Properties predicted by machine learning for real and hypothetical materials (not simulated directly):

[ML-r2SCAN+rVV10] SrMg(111) (Pm-3m)/KBr(100) (Fm-3m) stack, coincidence cell 2: shortest distance across = 3.05 Å
[ML-r2SCAN+rVV10] Ge(110) (Fd-3m)/Cr5B3(101) (I4/mcm) stack: shortest distance across = 2.13 Å
[ML-r2SCAN+rVV10] Fm-3m DyH2(110) on Cmce Ba5Sb4(100): shortest distance across = 2.82 Å
[ML-r2SCAN+rVV10] Fm-3m Pd(100) on Pnnm FeP2(010): shortest distance across = 2.23 Å
[ML-r2SCAN+rVV10] Ge(110) (Fd-3m)/LaSF(001) (P4/nmm) stack: shortest distance across = 2.42 Å
[ML-r2SCAN+rVV10] NbAu2(11-20) (P6/mmm)/CdZnTe2(001) (P-4m2) [zincblende (100)] stack: shortest distance across = 2.59 Å
[ML-r2SCAN+rVV10] Cu15Si4(110) (I-43d)/GdScO3(001) (Pnma) stack: shortest distance across = 1.84 Å
[ML-r2SCAN+rVV10] LaCuO3(01-12) (R-3c)/CuInS2(103) (I-42d) stack: shortest distance across = 1.99 Å
[ML-r2SCAN+rVV10] PrOBr(001) (P4/nmm)/Ir2P(100) (Fm-3m) stack: shortest distance across = 2.64 Å
[ML-r2SCAN+rVV10] Al(100) (Fm-3m)/LaAlO3(100) (Pm-3m) stack: shortest distance across = 1.86 Å
[ML-r2SCAN+rVV10] InSe(0001) (R3m)/CsICl2(12-32) (R-3m) stack: shortest distance across = 3.44 Å
[ML-r2SCAN+rVV10] Ni2Si(001) (Pnma)/ZrO2(110) (Pca21) stack, coincidence cell 2: shortest distance across = 1.71 Å